{"compound": "Ca3 La1 S3 Sb1", "space_group": "I-43m", "method": "ML-r2SCAN+rVV10", "energy of formation [eV/atom]": -2.13}
{"compound": "B2 Hf1 Mn8", "space_group": "C2/m", "method": "ML-r²SCAN", "energy of formation [eV/atom]": -0.15}
{"compound": "F6 Se13", "space_group": "P-3m1", "method": "ML-r2SCAN+rVV10", "energy of formation [eV/atom]": -0.64}
{"compound": "HfTiFe4Sn2", "space_group": "Fmm2", "method": "ML-r²SCAN", "energy of formation [eV/atom]": -0.06}
{"compound": "CaTiPt2Zn", "space_group": "I-4m2", "method": "ML-r²SCAN", "energy of formation [eV/atom]": -0.86}
{"compound": "Ag2 Ge1 Te4 Zn1", "space_group": "P-4m2", "method": "ML-r2SCAN+rVV10", "energy of formation [eV/atom]": -0.15}
{"compound": "ZnSi4GeCF16", "space_group": "Pm", "method": "ML-r2SCAN+rVV10", "energy of formation [eV/atom]": -2.94}
{"compound": "Cd1 Ce1 Tl1", "space_group": "P6_3/mmc", "method": "ML-r²SCAN", "energy of formation [eV/atom]": -0.37}